Crystal & Symmetry & Case & Theory & E_form [eV] \\
\hline
Pd5 Si1 Y1 & P4/mmm & neutral vacant Si site, silicon-rich environment & ML-r²SCAN & 3.59 \\
Au2 Co1 Ni1 Si2 & Pmma & neutral vacant Ni site, nickel-rich environment & ML-r²SCAN & 1.44 \\